Estimates from a network trained on simulations for known or invented materials (not first-principles results):

* La6PdPt5WAu5 (space group Cmmm): ML-r2SCAN estimated band gap 0.0 eV
* Ba5Ta4O15(0001) covered by In2Ge2O7(110): ML-r²SCAN+rVV10 with HSE06 band edges valence offset (film less substrate) -1.0 eV
* melt-quenched amorphous Ag9Sb22Se32Te37: ML-r2SCAN (remark: a learned potential made the glass) static dielectric constant 35
* KNbO3/SrGeO3, coherently strained to (001)-oriented NdGaO3: an ML model of a dielectric-dependent hybrid+SOC (remark: this method failed a lab check) electron barrier from the first layer into the second -0.5 eV
* rhombohedral elemental antimony (Sb) (space group R-3m, no. 166), dilute limit of Pt doping: ML-r²SCAN+rVV10 heat of solution from its element 0.1 eV
* Mg4Zn3F14 (space group P-62m): ML-HSE06 electronic permittivity 2.1
* tetragonal KAc4F13 (potassium actinium fluoride) (space group I-4, no. 82): ML-r2SCAN electronic permittivity by r2SCAN 2.4
* CaAg(010) contact on AlN(0001)A: ML-r²SCAN+rVV10 with HSE06 band edges (remark: this method failed a lab check) electron barrier 2.5 eV